Formula, Symmetry, Theory, Permittivity at 633 nm (ε1)
La2Y4Ga2CN, P4/mmm, ML-DFT (r2SCAN), 3.2
Sr3Au4Si2, F222, ML-DFT (r2SCAN), -4.8